Estimated by a model fitted to DFT

When a complex of Ba in place of one Hf atom and a Co interstitial in monoclinic HfO2 is calculated with surrogate HSE06 (remark: shallow levels aren't counted), the transition level for -2/-3 relative to the VBM is 5.39 eV.